# Properties predicted by machine learning for materials that may not exist (not calculations)

Crystal	Space group	Method	Result
H₂₁C₁₄BrN₄O₅	P1, No. 1	ML-r²SCAN+rVV10	valence-band hole effective mass 9.9 m_e
Cd1 Ga1 Mg14 O16	Pmmm, No. 47	ML-r²SCAN+U	valence-band hole effective mass 3.15 m_e
Cr2Ag2SnHgS7	C2	ML-r2SCAN	valence-band hole effective mass 1.52 m_e
Ni2 O16 Pu1 Te5 Ti1	P2₁, No. 4	ML-HSE06	valence-band hole effective mass 11.5 m_e
CsNa2SbS4	Cm	ML-r²SCAN+rVV10	valence-band hole effective mass 2.44 m_e
Ca1 H6 N2 O6 P2	P2₁/c, No. 14	ML-r²SCAN+rVV10	valence-band hole effective mass 11.7 m_e
Hf1 K1 N3 Ti1	Cmcm, No. 63	ML-r2SCAN	valence-band hole effective mass 0.57 m_e
In1 N5 Si1 Zr2	Pbcn, No. 60	an ML model of a calculation of effective masses (r²SCAN on HSE06's structure, without spin-orbit coupling)	direction-averaged hole mass 1.34 m_e
Ac1 Cs1 O7 Ta2	P4/mmm, No. 123	ML-r2SCAN	valence-band hole effective mass 2.87 m_e
Ba2 Li3 N4 Nb1	C2/c, No. 15	ML-r2SCAN	valence-band hole effective mass 2.78 m_e
Cu3 Na1 O4 Ti1	P4̄3m, No. 215	ML-r2SCAN	valence-band hole effective mass 2.91 m_e
Mg1 S8 Zn7	Cm, No. 8	ML-r2SCAN	valence-band hole effective mass 1.02 m_e